- Al(111) on a Sc2O3(110) substrate: ML-r²SCAN+rVV10 with HSE06 band edges electron barrier 1.45 eV
- Bi(0001) on a polar orthorhombic hafnia-type ZrO2(210) substrate: ML-r²SCAN+rVV10 with HSE06 band edges electron barrier 2.22 eV
- Bi(0001) on Sr2TiO4(001) (K2NiF4 structure): ML-r²SCAN+rVV10 with HSE06 band edges electron barrier 2.09 eV
- Cu(001) on a Sn-terminated SrSnO3(010) substrate: ML-r²SCAN+rVV10 with HSE06 band edges electron barrier 0.92 eV
- Ce(111) on a baddeleyite-type HfO2(001) substrate: ML-r²SCAN+rVV10 with HSE06 band edges electron barrier 1.16 eV
- Pt(111) on Mg-ended KMgF3(001) (cubic perovskite structure): ML-r²SCAN+rVV10 with HSE06 band edges electron barrier 5.72 eV
- Bi(0001) on a Sn-terminated CaSnO3(010) substrate: ML-r²SCAN+rVV10 with HSE06 band edges electron barrier 1.43 eV
- Bi(0001) on a CeO2(111) substrate: ML-r²SCAN+rVV10 with HSE06 band edges electron barrier 0.90 eV
- Cu(001) on a bixbyite-type In2O3(110) substrate: ML-r²SCAN+rVV10 with HSE06 band edges electron barrier -0.06 eV
- Al3Sc(111) on a CaWO4(001) substrate: ML-r²SCAN+rVV10 with HSE06 band edges electron barrier 0.89 eV
- Tl(0001) on a CaO(110) substrate: ML-r²SCAN+rVV10 with HSE06 band edges electron barrier 2.03 eV
- Pt(111) on ZrO2-ended BaZrO3(001) (cubic perovskite structure): ML-r²SCAN+rVV10 with HSE06 band edges electron barrier 2.50 eV
- Al3Sc(111) on a Sr-terminated SrZrO3(101) substrate: ML-r²SCAN+rVV10 with HSE06 band edges electron barrier 1.03 eV
- Ag(001) on a quartz-type GeO2(0001) substrate: ML-r²SCAN+rVV10 with HSE06 band edges electron barrier 0.22 eV
- Mo(110) on ZrO2(001) (tetragonal zirconia structure): ML-r²SCAN+rVV10 with HSE06 band edges electron barrier 1.28 eV
- Zn(0001) on a corundum-type Al2O3(01−12) substrate: ML-r²SCAN+rVV10 with HSE06 band edges electron barrier 3.66 eV
- Au(111) on a Ta2O5(100) substrate: ML-r²SCAN+rVV10 with HSE06 band edges electron barrier 0.85 eV
- Ir(111) on an YVO4(110) substrate: ML-r²SCAN+rVV10 with HSE06 band edges electron barrier 0.72 eV
- Ce(001) on a BaSO4(100) substrate: ML-r²SCAN+rVV10 with HSE06 band edges electron barrier 2.06 eV
- Ag(001) on BN(0001) (layered boron nitride structure): ML-r²SCAN+rVV10 with HSE06 band edges electron barrier 2.68 eV
- CuZn(110) on a ZnF2(110) substrate: ML-r²SCAN+rVV10 with HSE06 band edges electron barrier 1.33 eV
- Ag(111) on SiO2(0001) (quartz structure): ML-r²SCAN+rVV10 with HSE06 band edges electron barrier 2.22 eV
- Ni(111) on a Li2O(111) substrate: ML-r²SCAN+rVV10 with HSE06 band edges electron barrier 5.03 eV
- TiN(001) on a WO3(010) substrate: ML-r²SCAN+rVV10 with HSE06 band edges electron barrier -0.10 eV